Approximate values from a learned model for possibly hypothetical materials:

[ML-r2SCAN meta-GGA] Ru8GaP2 in C2/m: hyperbolic window width = 0.000 eV
[ML-r2SCAN meta-GGA] Ir1 Pd1 Si4 Sr2 in Amm2: hyperbolic window width = 0.000 eV